{"formula": "Ca2As2Se5", "sg": "P-3m1", "case": "native As interstitial", "xc": "ML-HSE06 hybrid DFT", "remark": "further charges may be stable", "donor level (1+/0) above E_v [eV]": 1.03}
{"formula": "HgTlLiS2", "sg": "C2/m", "xc": "ML-r²SCAN+rVV10", "remark": "without LO-TO splitting", "ω_max(Γ) [1/cm]": 387}
{"formula": "tetragonal MoSi2(001) covered by cubic BeS(110)", "xc": "ML-r²SCAN+rVV10", "remark": "this method failed a lab check", "work of separation (WoS) [J m-2]": 0.75}
{"formula": "AgAsS2O8", "sg": "R-3", "xc": "ML-HSE06 hybrid DFT", "estimated bandgap [eV]": 5.01}
{"formula": "amorphous Ti42B25Cr33", "xc": "ML-r2SCAN meta-GGA", "remark": "a learned potential made the glass; the modulus is about 15% above a fully relaxed glass's", "Young modulus [GPa]": 155}
{"formula": "Y3LaLi12Se12", "sg": "P3", "case": "temperature: 300", "xc": "ML-r2SCAN meta-GGA", "isotopically pure average lattice thermal conductivity at room temperature (r2SCAN, BTE) [W/(m K)]": 2.72}
{"formula": "Zn5Cd35Te32Se8", "sg": "Cm", "xc": "ML-r2SCAN meta-GGA", "modulus of rigidity [GPa]": 14.8}
{"formula": "Ag2MnTe6", "sg": "C2/m", "xc": "ML-r²SCAN+rVV10", "modulus of rigidity [GPa]": 14.5}
{"formula": "SnCuPS2", "sg": "Pca21", "xc": "ML-r2SCAN meta-GGA", "ε_elec from r2SCAN": 11.6}
{"formula": "SrMgFe2Ge2", "sg": "P-3m1", "xc": "ML-r2SCAN meta-GGA", "estimated bandgap [eV]": 0.00}
{"formula": "(10-12) CuTi2O surface", "sg": "P63/mmc", "xc": "ML-r2SCAN meta-GGA", "surface formation energy [J m-2]": 1.69}
{"formula": "Fe10Hf24C27N9", "sg": "P-62m", "xc": "ML-DFT (PBEsol)", "modulus of rigidity [GPa]": 162}
{"formula": "C5H4", "sg": "Cm", "xc": "ML-HSE06 hybrid DFT", "remark": "without LO-TO splitting", "ω_max(Γ) [1/cm]": 3409}
{"formula": "orthorhombic Sr3SiO(100)/orthorhombic LaYO3(001) interface", "xc": "ML-r²SCAN+rVV10 with HSE06 band edges", "band offset VBM(film) − VBM(substrate) [eV]": 4.08}
{"formula": "HgZn3Sr4Te8", "sg": "Pnnm", "xc": "ML-HSE06 hybrid DFT", "estimated bandgap [eV]": 1.51}
{"formula": "Sc(0001) coating on BeO(10−10)", "xc": "ML-r²SCAN+rVV10", "remark": "this method failed a lab check", "interfacial cleavage energy [J m-2]": 1.25}
{"formula": "NbCr2/GaAs(110)", "xc": "ML-r2SCAN meta-GGA", "interfacial energy [J m-2]": 0.80}
{"formula": "(10-14) HfTaP3O12 surface", "sg": "R3c", "xc": "ML-r2SCAN meta-GGA", "surface formation energy [J m-2]": 1.19}
{"formula": "Ca3HgO4", "sg": "R-3", "xc": "ML-r2SCAN meta-GGA", "effective mass of a hole (m*_h) [m_0]": 2.53}
{"formula": "FrPdAs", "sg": "P21/c", "xc": "ML-r2SCAN meta-GGA", "bulk modulus K [GPa]": 27.0}
{"formula": "(312) Cd3Si12Ni19Pt surface", "sg": "P4/m", "xc": "ML-r2SCAN meta-GGA", "electron work function [eV]": 4.72}
{"formula": "(0001) Pd4Ca3 surface", "sg": "R-3", "xc": "ML-r²SCAN+rVV10", "electron work function [eV]": 2.77}
{"formula": "Pt3Pd3ThCa2S16", "sg": "Amm2", "xc": "ML-DD-RSH-CAM with spin-orbit coupling", "estimated bandgap [eV]": 1.18}
{"formula": "SiO2(110) [I-42d]/cubic Mg2Sn(110) interface, fit 2", "xc": "ML-r²SCAN+rVV10 with HSE06 band edges", "band offset VBM(film) − VBM(substrate) [eV]": -5.68}
{"formula": "Al–Ca–O–N glass (29.8 at.% Al, 14 at.% Ca, 51.1 at.% O and 5.1 at.% N)", "xc": "ML-r²SCAN+rVV10", "remark": "a learned potential made the glass", "gravimetric density [g/cm³]": 2.97}
{"formula": "FeAsSe glass (atomic ratio Fe:As:Se = 14:53:33)", "xc": "ML-r²SCAN+rVV10", "remark": "a learned potential made the glass", "gravimetric density [g/cm³]": 4.78}
{"formula": "NiCr5O", "sg": "P4/mmm", "xc": "ML-r2SCAN meta-GGA", "E_f [eV per atom]": -0.36}
{"formula": "Ra4Zr3TiO12", "sg": "I4mm", "xc": "ML-r2SCAN meta-GGA", "m_e* [m_0]": 0.95}
{"formula": "tungsten diselenide", "sg": "P63/mmc", "case": "H at an interstitial site", "xc": "ML-HSE06 hybrid DFT", "remark": "further charges may be stable", "donor level (1+/0) above E_v [eV]": 1.18}
{"formula": "InGaAs (In fraction 0.75)–InAsP (P fraction 0.375) heterointerface on a (001) GaSb substrate", "xc": "ML-HSE06 + spin-orbit coupling", "remark": "this method failed a lab check", "band offset VBM(first layer) − VBM(second layer) [eV]": 0.16}
{"formula": "CuLuLa3Si3Te11", "sg": "P-4m2", "xc": "ML-r²SCAN+rVV10", "remark": "without LO-TO splitting", "ω_max(Γ) [1/cm]": 402}
{"formula": "TaY4C5", "sg": "P212121", "xc": "ML-r2SCAN meta-GGA", "bulk resistivity at room temperature [micro-ohm cm]": 151}